Machine-learning estimates, not calculations

F-43m AlP(111)B on Fm-3m Li2Te(111) by ML-r2SCAN+rVV10 -> interface separation energy 0.46 J/m²
P63/mmc TiSe(10-10) on Pnnm Pd2B(010) by ML-r2SCAN+rVV10 -> interface separation energy 1.37 J/m²
tetragonal Hf3Si2(110) on top of cubic LaCd(111) by ML-r2SCAN+rVV10 -> interface separation energy 2.86 J/m²
layered hexagonal MgMoN2(0001) on top of zinc-blende boron nitride (111)B by ML-r2SCAN+rVV10 -> interface separation energy 3.13 J/m²
orthorhombic strontium hafnate (001) on top of palmierite-type barium orthovanadate (01-12) by ML-r2SCAN+rVV10 -> interface separation energy 1.24 J/m²
FeB-type zirconium monogermanide (010) on top of tetragonal Ir3Si(001) by ML-r2SCAN+rVV10 -> interface separation energy 4.45 J/m²
P63/mmc Tc(0001) on Pm-3m TmTl(111) by ML-r2SCAN+rVV10 -> interface separation energy 3.03 J/m²
P42/mnm Ti2N(210) on Pm-3m NdHg(111) by ML-r2SCAN+rVV10 -> interface separation energy 2.54 J/m²
hexagonal molybdenum diselenide (0001) on top of orthorhombic osmium diphosphide (001) by ML-r2SCAN+rVV10 -> interface separation energy 0.88 J/m²
Pm-3m ZrIr3(110) on Fm-3m PtIn2(110) by ML-r2SCAN+rVV10 -> interface separation energy 3.26 J/m²
Im-3m Nb(110) on Pnma Mg2SiO4(010) by ML-r2SCAN+rVV10 (remark: this method failed a lab check: work of separation) -> interface separation energy 1.58 J/m²
cubic rubidium hexachlorotellurate (111) on top of cubic potassium hexachlorostannate (111) by ML-r2SCAN+rVV10 -> interface separation energy 0.3 J/m²
Im-3m Na(100) on P63/mmc Ti(0001) by ML-r2SCAN+rVV10 -> interface separation energy 1.16 J/m²
ruthenium aluminide (110)/Sr-terminated strontium stannate (010) interface by ML-r2SCAN+rVV10 (remark: this method failed a lab check: a work of adhesion's change between two substrates) -> work of interfacial separation per unit area 0.91 J/m²
cubic scandium monoselenide (100) on top of orthorhombic scandium(III) sulfide (001) by ML-r2SCAN+rVV10 (remark: this method failed a lab check: work of separation) -> interface separation energy 0.77 J/m²
cubic Laves phase MgCu2(111) on top of antifluorite sodium telluride (111) by ML-r2SCAN+rVV10 (remark: this method failed a lab check: work of separation) -> interface separation energy 1 J/m²
trigonal discandium carbide (01-11) on top of trigonal silicon ditelluride (0001) by ML-r2SCAN+rVV10 -> interface separation energy 1.8 J/m²
inverse perovskite potassium auride oxide (110) on top of tetragonal copper zinc germanium sulfide (001) by ML-r2SCAN+rVV10 -> interface separation energy 0.83 J/m²
rhombohedral nickel(II) sulfide (11-20) on top of tetragonal barium ditelluride (112) by ML-r2SCAN+rVV10 (remark: this method failed a lab check: work of separation) -> interface separation energy 0.7 J/m²
Pm-3m TbZn(111) on P4/mbm Nb3B2(110) by ML-r2SCAN+rVV10 -> interface separation energy 3.73 J/m²
cubic V3Sn(111) on top of orthorhombic platinum silicide (100) by ML-r2SCAN+rVV10 -> interface separation energy 4.46 J/m²
hexagonal tungsten carbide (10-10) on top of cubic copper(I) chloride (110) by ML-r2SCAN+rVV10 (remark: this method failed a lab check: work of separation) -> interface separation energy 1.33 J/m²
cubic niobium carbide (100) on top of α-Ga(111) by ML-r2SCAN+rVV10 -> interface separation energy 1.54 J/m²
C49 zirconium disilicide (010) on top of body-centered cubic molybdenum(110) by ML-r2SCAN+rVV10 -> interface separation energy 5.03 J/m²
tetragonal ditantalum boride (001) on top of cubic lanthanum nitride (100) by ML-r2SCAN+rVV10 (remark: this method failed a lab check: work of separation) -> interface separation energy 2.39 J/m²
orthorhombic molybdenum trioxide (100) on top of cubic strontium titanate (110) by ML-r2SCAN+rVV10 -> interface separation energy 0.36 J/m²
P21/c Pd7Se2(10-1) on Fm-3m SrPo(100) by ML-r2SCAN+rVV10 (remark: this method failed a lab check: work of separation) -> interface separation energy 1.21 J/m²
hexagonal cobalt(10-10) on top of rhombohedral sodium azide (11-20) by ML-r2SCAN+rVV10 (remark: this method failed a lab check: work of separation) -> interface separation energy 0.85 J/m²
monoclinic indium tantalate (110) on top of cubic barium telluride (100) by ML-r2SCAN+rVV10 -> interface separation energy 0.95 J/m²
tetragonal magnesium hydride (101) on top of rhombohedral gallium oxide (10-11) by ML-r2SCAN+rVV10 -> interface separation energy 2.19 J/m²
orthorhombic scandium monosilicide (111) on top of cubic lanthanum aluminate (110) by ML-r2SCAN+rVV10 (remark: this method failed a lab check: work of separation) -> interface separation energy 1.53 J/m²
aluminum(001)/lanthanum scandate (001) interface by ML-r2SCAN+rVV10 (remark: this method failed a lab check: a work of adhesion's change between two substrates) -> work of interfacial separation per unit area 1.53 J/m²